Estimated by a model fitted to DFT

With estimated r²SCAN, we obtain for vacancy-mediated cadmium diffusion on the zirconium sublattice in ZrO<sub>2</sub> (zirconium oxide) (No. 14) (monoclinic, -6 charge state) a migration barrier of 2.24 eV.

With ML-predicted HSE06, we obtain for Nb<sub>i</sub> diffusion in ZnSe (zinc(II) selenide) (No. 216) (zinc-blende, +2 charge state) a migration barrier of 1.45 eV.

Calculations on interstitial vanadium diffusion in SiC (carborundum) (No. 186) (4H, -1 charge state) with estimated HSE06 yield a migration barrier of 3.09 eV.

With ML-estimated r²SCAN, we obtain for Si<sub>i</sub> diffusion in Ga<sub>2</sub>O<sub>3</sub> (gallia) (No. 12) (β-phase, neutral) a migration barrier of 0.84 eV.

Calculations on Hf<sub>i</sub> diffusion in Sc<sub>2</sub>O<sub>3</sub> (scandium(III) oxide) (No. 206) (bixbyite, +4 charge state) with surrogate HSE06 yield a migration barrier of 2.34 eV.

Calculations on Fe<sub>i</sub> diffusion in HfO<sub>2</sub> (hafnium dioxide) (No. 14) (monoclinic, neutral) with ML-predicted r²SCAN yield a migration barrier of 2.31 eV.

Calculations on Pt<sub>i</sub> diffusion in ZrSiO<sub>4</sub> (zirconium orthosilicate) (No. 141) (zircon-type, neutral) with ML-r²SCAN yield a migration barrier of 0.6 eV.

With ML-estimated HSE06, we obtain for vacancy-mediated tin diffusion on the calcium sublattice in CaF<sub>2</sub> (calcium difluoride) (No. 225) (fluorite-type, neutral) a migration barrier of 2.38 eV.

Calculations on Re migration by the vacancy mechanism in Si (Fd-3m) (diamond-cubic, on Si's site, paired with a vacancy of Si, charge 0) with surrogate r²SCAN yield a migration barrier of 2.15 eV.

Calculations on B<sub>i</sub> diffusion in GeO<sub>2</sub> (germanium oxide) (No. 152) (α-quartz, +1 charge state) with ML-predicted HSE06 yield a migration barrier of 1.79 eV.

Calculations on vacancy-mediated gallium diffusion on the indium sublattice in In<sub>2</sub>O<sub>3</sub> (indium sesquioxide) (No. 206) (bixbyite, -3 charge state) with surrogate r²SCAN yield a migration barrier of 2.03 eV.

With estimated r²SCAN, we obtain for Se migration by the interstitial mechanism in LaAlO3 (R-3c) (rhombohedral, charge +2) a migration barrier of 1.64 eV.

With surrogate r²SCAN, we obtain for Cr<sub>i</sub> diffusion in C (carbon) (No. 227) (diamond-cubic, neutral) a migration barrier of 2.87 eV.

With ML-estimated r²SCAN, we obtain for As migration by the vacancy mechanism in Al2O3 (C2/m) (θ-phase, on O's site, paired with a vacancy of O, charge +1) a migration barrier of 2.68 eV.

Calculations on Pt<sub>i</sub> diffusion in BN (boron nitride) (No. 216) (zinc-blende, neutral) with ML-HSE06 yield a migration barrier of 1.26 eV.

Calculations on Te migration by the vacancy mechanism in InP (F-43m) (zinc-blende, on P's site, paired with a vacancy of P, charge +2) with ML-predicted r²SCAN yield a migration barrier of 2.59 eV.

With ML-r²SCAN, we obtain for Al migration by the vacancy mechanism in NiSi (Pnma) (orthorhombic, on Si's site, paired with a vacancy of Si) a migration barrier of 1.67 eV.

With surrogate r²SCAN, we obtain for vacancy-mediated strontium diffusion on the cadmium sublattice in CdTe (cadmium(II) telluride) (No. 216) (zinc-blende, -2 charge state) a migration barrier of 1.5 eV.

With ML-predicted r²SCAN, we obtain for Cu<sub>i</sub> diffusion in BeO (beryllia) (No. 186) (wurtzite, +2 charge state) a migration barrier of 0.95 eV.

Calculations on Be<sub>i</sub> diffusion in AlAs (aluminium arsenide) (No. 216) (zinc-blende, +2 charge state) with ML-estimated r²SCAN yield a migration barrier of 0.49 eV.

Calculations on Cl migration by the vacancy mechanism in NiSi2 (Fm-3m) (fluorite-type, on Ni's site, paired with a vacancy of Ni) with ML-estimated r²SCAN yield a migration barrier of 2.82 eV.

With estimated r²SCAN, we obtain for Bi migration by the interstitial mechanism in GaSb (F-43m) (zinc-blende, charge -1) a migration barrier of 0.95 eV.

With ML-r²SCAN, we obtain for P migration by the interstitial mechanism in HfZrO4 (Pc) (ordered ferroelectric, charge +1) a migration barrier of 1.13 eV.

Calculations on Ni<sub>i</sub> diffusion in SrTiO<sub>3</sub> (strontium titanium oxide) (No. 140) (tetragonal, neutral) with surrogate r²SCAN yield a migration barrier of 1.24 eV.

With surrogate HSE06, we obtain for vanadium migration by the interstitial mechanism in AlN (P63mc) (wurtzite, charge +1) a migration barrier of 2.46 eV.

Calculations on Br<sub>i</sub> diffusion in LiTaO<sub>3</sub> (lithium metatantalate) (No. 161) (rhombohedral, +1 charge state) with ML-estimated r²SCAN yield a migration barrier of 1 eV.

With ML-predicted r²SCAN, we obtain for vacancy-mediated lutetium diffusion on the silver sublattice in Ag (elemental silver) (No. 225) (fcc) a migration barrier of 0.95 eV.

With ML-r²SCAN, we obtain for vacancy-mediated yttrium diffusion on the titanium sublattice in TiO<sub>2</sub> (titania) (No. 141) (anatase, -5 charge state) a migration barrier of 2.26 eV.

Calculations on vacancy-mediated ruthenium diffusion on the nitrogen sublattice in TiN (titanium mononitride) (No. 225) (rock-salt) with ML-r²SCAN yield a migration barrier of 3.79 eV.

With ML-estimated r²SCAN, we obtain for interstitial vanadium diffusion in Y<sub>3</sub>Al<sub>5</sub>O<sub>12</sub> (yttrium aluminum garnet) (No. 230) (garnet, +5 charge state) a migration barrier of 1.59 eV.

Calculations on Cl<sub>i</sub> diffusion in MgO (magnesia) (No. 225) (rock-salt, +3 charge state) with ML-r²SCAN yield a migration barrier of 1.43 eV.

With ML-r²SCAN, we obtain for Lu migration by the interstitial mechanism in SnO2 (P42/mnm) (rutile, charge +3) a migration barrier of 1.47 eV.